Approximate values from a learned model for materials that may not exist (not simulated directly)

Crystal & Space group & System & Method & Remark & Result \\
\hline
LiSn4H6Rh3 & P4_2/nmc & - & ML-r2SCAN+rVV10 & - & bulk modulus 97 GPa \\
NaTlMnCl4 & P21212 & - & ML-r2SCAN+U+rVV10 & - & mean electron mass 1.95 m_e \\
Sc2Ta3GaPb6O24 (0 1 0) & P-1 & from the bulk band edges & ML-DFT-r2SCAN & - & ionization energy 7.38 eV \\
Ta & Im-3m & dilute Al solute & ML-DFT-r2SCAN & - & heat of solution from its element -0.41 eV \\
Gd24Ga7SbO48 & Cm & - & ML-DFT-r2SCAN & - & estimated band gap 2.82 eV \\
amorphous Si0.47Ca0.36Zr0.17O1.64 & - & - & ML-r2SCAN+rVV10 & a learned potential made the glass & formation energy -3.26 eV/atom \\
Ra3SrHf4S12 & Im-3m & - & ML-DFT-r2SCAN & - & estimated band gap 1.16 eV \\
Zn0.9375Hg0.0625Te/CdTe interface grown on CdTe(001) & - & - & ML-HSE06 + spin-orbit coupling & this method failed a lab check & electron barrier from the first layer into the second -0.23 eV \\
AmS (1 0 0) & Fm-3m & - & ML-r2SCAN+rVV10 & - & surface energy 0.80 J/m2 \\
tetragonal MoSi2(110) deposited on tetragonal Sm2O2Te(103) & - & - & ML-r2SCAN+rVV10 with HSE06 band edges & this method failed a lab check; 4f levels left out & electron barrier 0.70 eV \\
LaRuSi3 & I4mm & - & ML-DFT-r2SCAN & - & shear modulus 65 GPa \\
amorphous Ti0.19In0.1Te0.71 & - & - & ML-r2SCAN+rVV10 & a learned potential made the glass & density 5.45 g/cm³ \\
Rb3Cd2F7 & I4/mmm & - & ML-DFT-r2SCAN & - & energy of formation -2.75 eV/atom \\
LaAlGe2 (1 3 1) & Cmcm & - & ML-RPBE & - & adsorption energy of CO by RPBE -0.50 eV \\
CsW2(NO2)F14 & P-1 & - & ML-r2SCAN+rVV10 & - & hole mass 43 m_e \\
Mg3B2N4 (10-11) & R-3m & - & ML-DFT-r2SCAN & - & surface energy 1.15 J/m2 \\
CdZnSbAs & Pca2_1 & Sb_Cd–Cd_Sb double antisite, charge: 0 & ML-r2SCAN+rVV10 & - & energy to exchange two nearby atoms 1.71 eV \\
In4P6S3N16 & Fddd & - & ML-DFT-r2SCAN & - & bulk modulus 122 GPa \\
amorphous Si0.43Ba0.28Zr0.29O1.72 & - & - & ML-r2SCAN+rVV10 & a learned potential made the glass & Young's modulus 67 GPa \\
amorphous Cu75Hf25 oxide & - & - & ML-r2SCAN+rVV10 & a learned potential made the glass & formation energy -1.99 eV/atom \\
BaMg2P2 & P-3m1 & V on Mg's site & ML-r2SCAN+rVV10 with HSE06 band edges & further charges may be stable & transition level above valence band (+1/0) 1.14 eV \\
CdIn2Ge3Te2 & C2 & neutral missing tellurium atom (VTe), Te-rich & ML-DFT-r2SCAN & - & defect formation energy 2.32 eV \\
amorphous Te0.79S0.21 & - & - & ML-r2SCAN+D3 & a learned potential made the glass & estimated gap without tail states 0.89 eV \\
film of Ni(111) on thortveitite-type Sc2Si2O7(110) & - & - & ML-r2SCAN+rVV10 with HSE06 band edges & - & electron barrier 2.07 eV \\
AgAu2ScGa2O6 & P-1 & - & ML-DFT-HSE06 & - & estimated band gap 1.74 eV \\
amorphous Ga0.05Si0.85As0.1 & - & - & an ML model of a learned potential & - & density 3.90 g/cm³ \\
graphite/InSe monolayer & - & - & ML-r2SCAN+rVV10 with HSE06 band edges & this method failed a lab check & electron barrier 0.45 eV \\
SiSb & P6/mmm & - & ML-DFT-r2SCAN & - & mean linear thermal expansion at 300 K 8.2 ppm/K \\
Y2CdGe2 & P4/mbm & (301) surface & ML-DFT-r2SCAN & - & surface energy 1.19 J/m2 \\
film of Rh(111) on W-terminated CuAl2-type W2B(001) & - & - & ML-r2SCAN+rVV10 & this method failed a lab check & work of separation 6.19 J/m² \\
Ta(111)/GaS monolayer & - & - & ML-r2SCAN+rVV10 & - & unrelaxed work of separation 5.84 J/m² \\
C10H8Br2ZnTe2 & Pban & - & ML-r2SCAN+rVV10 & - & hole mass 2.05 m_e \\